Machine-learning estimates, not calculations

We ran ML-estimated r2SCAN+rVV10 on hexagonal cadmium selenide (112̄0) with a cesium hexachloroplatinate (100) overlayer and found that its work per unit area to separate the interface into two free surfaces is 0.18 J m-2.
When tetragonal SnO(001) deposited on orthorhombic SrV<sub>2</sub>O<sub>6</sub>(001) is calculated with ML-estimated r2SCAN+rVV10, the work per unit area to separate the interface into two free surfaces is 0.31 J m-2.
When cubic SrS(100) deposited on rhombohedral RbIO<sub>3</sub>(11-20) is calculated with ML-estimated r2SCAN+rVV10, the work per unit area to separate the interface into two free surfaces is 0.51 J m-2.
When cubic AlP(110) deposited on tetragonal BaTiO<sub>3</sub>(110) is calculated with ML-estimated r2SCAN+rVV10, the work per unit area to separate the interface into two free surfaces is 1.79 J m-2.
When P4/mbm Mo3B2(201) on F-43m ZnTe(110) is calculated with ML-estimated r2SCAN+rVV10 (remark: this method failed a lab check: work of separation), the work per unit area to separate the interface into two free surfaces is 1.63 J m-2.
We ran ML-estimated r2SCAN+rVV10 on tetragonal TaO<sub>2</sub>(101) deposited on tetragonal Ta<sub>2</sub>B(101) and found that its work per unit area to separate the interface into two free surfaces is 3.27 J m-2.
When orthorhombic ScGe(001) deposited on tetragonal Hf<sub>3</sub>Si<sub>2</sub>(110) is calculated with ML-estimated r2SCAN+rVV10, the work per unit area to separate the interface into two free surfaces is 2.95 J m-2.
We ran ML-estimated r2SCAN+rVV10 on Cmcm YSi(111) on I4/mmm TaNi2(112) and found that its work per unit area to separate the interface into two free surfaces is 3.08 J m-2.
When cubic NbO(100) deposited on cubic CsH(100) is calculated with ML-estimated r2SCAN+rVV10 (remark: this method failed a lab check: work of separation), the work per unit area to separate the interface into two free surfaces is 0.84 J m-2.
When AlB2-type ThNi<sub>2</sub>(10-10) deposited on TiO<sub>2</sub>(101) [I4<sub>1</sub>/amd] is calculated with ML-estimated r2SCAN+rVV10 (remark: this method failed a lab check: work of separation), the work per unit area to separate the interface into two free surfaces is 1.89 J m-2.
When NaCl-type InTe(111) deposited on CsCl-type YAg(100) is calculated with ML-estimated r2SCAN+rVV10, the work per unit area to separate the interface into two free surfaces is 2.6 J m-2.
When TiSi<sub>2</sub>(010) [Fddd] deposited on orthorhombic RuB<sub>2</sub>(001) is calculated with ML-estimated r2SCAN+rVV10, the work per unit area to separate the interface into two free surfaces is 3.78 J m-2.